ML-DFT (r2SCAN) gives CuNiMn in Imm2 a Drude plasma frequency of 5.60 eV.
ML-DFT (r2SCAN) gives Ga2RuSc8 in C2/m a Drude plasma frequency of 1.55 eV.
ML-DFT (r2SCAN) predicts that Rh3Fe3V2 in Pmmm has a Drude plasma frequency of 4.17 eV.
ML-DFT (r2SCAN) gives Ru4Sc3Sb in Im-3m a Drude plasma frequency of 4.66 eV.
ML-DFT (r2SCAN) predicts that MnRuIn4 in Pmma has a Drude plasma frequency of 2.81 eV.
ML-DFT (r2SCAN) gives TmCr2ReGe4Rh6 in F-43m a Drude plasma frequency of 1.84 eV.
ML-DFT (r2SCAN) predicts that In4CaAs in Cmcm has a Drude plasma frequency of 4.54 eV.
ML-DFT (r2SCAN) gives MnTaGe in Pnma a Drude plasma frequency of 2.28 eV.
ML-r2SCAN+rVV10 gives YPo in Fm-3m a Drude plasma frequency of 5.47 eV.
ML-DFT (r2SCAN) gives Au2Pt10Zr3 in Pmn21 a Drude plasma frequency of 3.00 eV.
ML-DFT (r2SCAN) predicts that In2Zr3Sr in Pmc21 has a Drude plasma frequency of 1.80 eV.
ML-DFT (r2SCAN) gives Sc2In3Ga2 in Cmmm a Drude plasma frequency of 4.32 eV.
ML-DFT (r2SCAN) gives Sn2Ir4Zr in R-3m a Drude plasma frequency of 3.44 eV.
ML-DFT (r2SCAN) gives MgPdAgIn in F-43m a Drude plasma frequency of 8.12 eV.
ML-DFT (r2SCAN) gives Pt3Li in Cmmm a Drude plasma frequency of 7.02 eV.
ML-DFT (r2SCAN) gives Pt5CuLa2 in Cmcm a Drude plasma frequency of 2.86 eV.